Approximate values from a learned model for materials that may not exist.

With ML-r²SCAN+rVV10, we obtain for Fr3KTl2Br6 (C2/m) a me* of 0.53 m_e.
Calculations on O vacancy hopping in Ti8CO7 (Fm-3m) (path: the easiest) with ML-r²SCAN on a learned potential's paths yield a barrier height for migration of 2.38 eV.
Calculations on the Ta2S bilayer with ML-r²SCAN+rVV10 (remark: this method failed a lab check) yield an energy per unit area required to separate the layers of 0.622 J m⁻².
Calculations on a CrTi gate electrode on amorphous HfO2 with ML-DFT-r2SCAN (remark: a learned potential made the glass) yield a work of separation with slabs frozen at the interface geometry of 3.79 J m⁻².